Estimated by a model fitted to DFT

| compound | theory | remark | ideal work of separation [J/m^2] |
|---|---|---|---|
| R-3m PtCoO2(0001) on P-3m1 HfSe2(0001) | ML-r2SCAN+rVV10 | this method failed a lab check: work of separation | 2.2 |
| cubic ZrMo$_2$(100)/fcc Pb(100) junction | ML-r2SCAN+rVV10 | - | 2.6 |
| cubic Nb$_3$Sn(110)/antiperovskite Sr$_3$BiN(110) junction | ML-r2SCAN+rVV10 | this method failed a lab check: work of separation | 2.3 |
| P42/mnm NiF2(101) on I-42m Cu2CdSiTe4(110) | ML-r2SCAN+rVV10 | - | 0.4 |
| orthorhombic CaAg(001)/cubic Yb(110) junction | ML-r2SCAN+rVV10 | - | 1.4 |
| P42/mnm Ti2N(110) on R-3c Ni3C(10-14) | ML-r2SCAN+rVV10 | - | 5.6 |
| CsCl-type LiTl(111)/tetragonal TaO$_2$(100) junction | ML-r2SCAN+rVV10 | - | 1 |
| Fd-3m ZnRh2O4(110) on F-43m ZnTe(100) | ML-r2SCAN+rVV10 | - | 1.7 |
| tetragonal CoPt(001)/cubic BAs(110) junction | ML-r2SCAN+rVV10 | this method failed a lab check: work of separation | 3.3 |
| cubic RuAl(100)/rhombohedral KLuS$_2$(10$\bar{1}$1) junction | ML-r2SCAN+rVV10 | this method failed a lab check: work of separation | 1.5 |
| hexagonal Tc(10$\bar{1}$0)/cubic Si(100) junction | ML-r2SCAN+rVV10 | this method failed a lab check: work of separation | 3.6 |
| Fm-3m TiC(100) on Pnnm PtO2(100) | ML-r2SCAN+rVV10 | this method failed a lab check: work of separation | 3 |
| R-3m Y2C(10-14) on Cmc21 MoP2(010) | ML-r2SCAN+rVV10 | - | 2.1 |
| tetragonal Mo$_3$B$_2$(100)/orthorhombic ScAlN$_2$(100) [wurtzite (11-20)] junction | ML-r2SCAN+rVV10 | this method failed a lab check: work of separation | 2.8 |
| tetragonal Mn$_2$Au(001)/hexagonal Nb$_3$Te$_4$(10$\bar{1}$0) junction | ML-r2SCAN+rVV10 | - | 1.9 |
| cubic YIr$_2$(110)/hexagonal LaCu$_2$(10$\bar{1}$1) junction | ML-r2SCAN+rVV10 | - | 3.3 |
| Fdd2 PdF4(100) on R3m MoS2(0001) | ML-r2SCAN+rVV10 | - | 0.7 |
| cubic LiBr(100)/monoclinic AlNbO$_4$(20$\bar{1}$) junction | ML-r2SCAN+rVV10 | - | 0.5 |
| C49 ZrSi$_2$(001)/B2 TbMg(100) junction | ML-r2SCAN+rVV10 | - | 2.8 |
| tetragonal Nb$_4$N$_5$(001)/cubic Sc$_3$InN(100) junction | ML-r2SCAN+rVV10 | - | 3.5 |
| Fd-3m LaRu2(100) on Fm-3m Al(110) | ML-r2SCAN+rVV10 | - | 3.7 |
| Fm-3m Pb(111) on R-3m NaScO2(0001) | ML-r2SCAN+rVV10 | this method failed a lab check: work of separation | 0.5 |
| tetragonal MoSi$_2$(001)/cubic Mo$_3$Ga(110) junction | ML-r2SCAN+rVV10 | - | 4.9 |
| CaCu5-type ThIr$_5$(0001)/hexagonal ZrNi$_3$(0001) junction | ML-r2SCAN+rVV10 | - | 5.4 |